At the ML-r2SCAN meta-GGA level, CaCd3Ga2Sb2O12 (Pn-3) (at 300 K) shows an isotopically pure lattice thermal conductivity of 4 W/(m K).
According to ML-r2SCAN meta-GGA, BaGdMg8O16Sr6 (Pm, #6) has a predicted band gap of 0.0 eV.
At the ML-HSE06 + SOC level, the SiGe (28.125% Ge)/SiGe (62.5% Ge) interface, pseudomorphic on Ge(001) (remark: this method failed a lab check) shows an electron barrier from the first layer into the second of 0.3 eV.
According to ML-HSE06 hybrid DFT, cesium lithium scandium oxide (Cs3Li3Sc4O9) (R3m, #160) (remark: without LO-TO splitting) has a top optical phonon of 684 cm-1.
According to ML-r2SCAN+rVV10, Na3BeNbO5 (P-1) has a shear modulus of 53 GPa.
According to ML-r2SCAN meta-GGA, Sc5CrFe6Sn2 (R-3m) has an energy of formation of -0.2 eV/atom.
At the ML-r2SCAN meta-GGA level, a Ti3Hf gate electrode on a-HfSiO4 (remark: a learned potential made the glass; this method failed a lab check) shows an effective work function of 3.9 eV.
According to ML-r2SCAN meta-GGA, glassy 49.2Nb2O5–43.8ZrO2–7Sc2O3 (mol%) (remark: a learned potential made the glass) has a static dielectric constant of 23.
At the ML-r2SCAN+rVV10 level, the (110) surface plane of sodium aluminum arsenide (Na3AlAs2) (Ibam, #72) shows an ionization energy of 2.7 eV.
According to ML-HSE06 hybrid DFT, cesium lithium tantalum oxide (CsLi6TaO6) (R-3m, #166) has an electronic permittivity of 3.2.
At the ML-r2SCAN+U+rVV10 level, F2O7Te2V2 (P-1, #2) shows a mean electron mass of 3 m_e.
At the ML-r2SCAN meta-GGA level, Ge6Au5Ga (C2/m) shows a predicted band gap of 0.0 eV.